According to ML-r2SCAN, B6Cr2V3 (Cmmm) has a predicted band gap of 0.0 eV. According to ML-r2SCAN+U+rVV10, Br6Cl2CoNa6 (R-3m) has a predicted band gap of 3.1 eV. At the ML-r2SCAN level, O3ScW (P-31m) shows a predicted band gap of 0.9 eV. At the ML-r2SCAN level, Cr3O12Sc2 (P-3) shows a predicted band gap of 2.6 eV.